Predictions of a model fitted to DFT (not first-principles results)

InSb0.9375P0.0625/In0.5Ga0.5As0.875Sb0.125 heterojunction (substrate: InAs(001))
functional: ML-HSE06 with spin–orbit coupling
remark: this method failed a lab check
Ec(In0.5Ga0.5As0.875Sb0.125) - Ec(InP0.0625Sb0.9375): -0.59 eV

Na2LiLa3Ti3O12 (0 0 1) surface [P21], from the bulk band edges
functional: ML-r²SCAN
E_vac − E_VBM: 4.99 eV